Estimates for ideal, clean interfaces

estimated r²SCAN+rVV10 gives P-6m2 LiPd(10-10) on Cmcm YGe3(010) a work of interfacial separation of 3.11 J m-2.
estimated r²SCAN+rVV10 predicts that the cubic TaN (100)/Ba₂BiSbO₆ (01-12) interface (remark: this method failed a lab check: work of separation) has a work of interfacial separation of 1.09 J m-2.